These calculated values have been blurred a little, so none is exact

bulk 2H-MoS2, nearest-neighbour configuration of Ti substituting for Mo and substitutional P on the S site by approximate HSE06 => ε(-1/-2) measured down from the conduction band edge 0.91 eV
In0.5Ga0.5As, with In and Ga in alternate (001) planes (the real alloy is mostly random), mobile interstitial Ti [+2], unpaired electrons: 2 by approximate r2SCAN => migration barrier (within the (0 0 1) plane) 1.01 eV
zinc-blende GaP, N_P-V_Ga complex by approximate HSE06 (remark: N_P–v_Ga can rearrange into a lower defect; v_Ga can rearrange into a lower defect) => defect-pair binding energy for N_P(0) + v_Ga(-1) → N_P–v_Ga(-1) 0.36 eV
θ-Al2O3, Hf on Al's site next to a vacancy of Al by approximate HSE06 => association energy for Hf_Al(+1) + v_Al(-1) → Hf_Al–v_Al(0) 0.6 eV
B1 MgO, Ti_Mg substitutional defect as a nearest neighbour of the V_O defect by approximate HSE06 => ε(+3/+2) above the valence band maximum 2.82 eV
monoclinic ZrO2 (P21/c), F at a site normally held by O with one Cl atom in place of a host O atom as its nearest neighbour by approximate HSE06 => complex binding energy with E_F at mid-gap -0.08 eV
BAs (F-43m), W on interstitial sites in the 0 charge state, zinc-blende by approximate r2SCAN (remark: In r2SCAN the search met a form with two or more host atoms on other elements' sites, 2.8 eV under the path's top) => activation energy for migration (in all three dimensions) 3.62 eV
zinc-blende GaAs, B on Ga's site next to a vacancy of Ga by approximate HSE06 (remark: B_Ga–v_Ga can rearrange into a lower defect; v_Ga can rearrange into a lower defect) => energy lowering upon pairing, B_Ga(0) + v_Ga(-1) → B_Ga–v_Ga(-1) 0.05 eV